Right, the ML-estimated refractive index of C1 Fe3 K2 O11 V2 is 2.10.